Surrogate-model predictions

formula  space group  system  functional  migration barrier [eV]
C  Fd-3m  Be migration by the interstitial mechanism, diamond-cubic, charge +2  ML-estimated r2SCAN  1.19
WC-type NTa  -  vacancy-assisted diffusion of substitutional scandium on nitrogen sites  ML-r2SCAN  4.51
monoclinic O2Zr  -  iron interstitial migration, 1+ charge state  ML-estimated r2SCAN  2.72
bulk 2H-MoS2  -  vanadium interstitial migration, 3+ charge state  surrogate r2SCAN  1.36
rock-salt CTa  -  vacancy-assisted diffusion of substitutional niobium on tantalum sites  ML-estimated r2SCAN  4.94
C54 Si2Ti  -  vacancy-assisted diffusion of substitutional phosphorus on titanium sites  ML-predicted r2SCAN  3.88
bixbyite In2O3  -  nitrogen interstitial migration, 1+ charge state  ML-r2SCAN  1.54
4H-CSi  -  vacancy-assisted diffusion of substitutional manganese on silicon sites, neutral charge state  ML-estimated r2SCAN  4.45